ML-DFT (r2SCAN) gives TiRhCoSi (space group #216) a mean longitudinal polar phonon of 45 meV.
ML-DFT (r2SCAN) predicts that ordered Sn₀.₅Ge₀.₅F₃ (space group #162) has a mean longitudinal polar phonon of 33 meV.
ML-DFT (r2SCAN) gives BaVAsO₆ (space group #149) a mean longitudinal polar phonon of 56 meV.
ML-DFT (r2SCAN) predicts that Fr₂Al₂Si₃O₁₀ (space group #2) has a mean longitudinal polar phonon of 35 meV.
ML-DFT (r2SCAN) predicts that Tb₃TmO₆ (space group #36) has a mean longitudinal polar phonon of 64 meV.
ML-DFT (r2SCAN) gives MnCr₂Se₄ (space group #227) a mean longitudinal polar phonon of 30 meV.
ML-DFT (r2SCAN) predicts that La3Sb2Al3O12 (space group Ia-3d) has a mean longitudinal polar phonon of 59 meV.
ML-r2SCAN+rVV10 and r2SCAN gives MgBrCl (space group #164) a mean longitudinal polar phonon of 39 meV.